All values below are estimates from a machine-learned model of what the named method would give, not calculations or measurements. Some random noise has been added.

The association energy (energy released on pairing, with all species neutral) for a defect pair in cubic BN with a vacant N site next to substitutional Mg on the B site, according to estimated HSE06, is about 5.3 eV.
We consider one Mn atom in an interstitial position and Pd on the Mg sublattice on neighbouring sites in rock-salt MgO (remark: all defects neutral), for which the estimated HSE06 binding energy is 3.8 eV.
The estimated HSE06 value of the binding energy (drop in energy from two distant neutral defects to one neutral pair) for Br substituting for O paired with the Cu_Sr substitutional defect at nearest-neighbour distance in SrTiO3 (I4/mcm) is 4.06 eV.
Estimated HSE06 predicts the pair dissociation energy (energy needed to split the neutral pair into isolated neutral defects) for BAs (F-43m) in which a vacancy on the As sublattice has captured Hf at an interstitial site to be 5.0 eV.
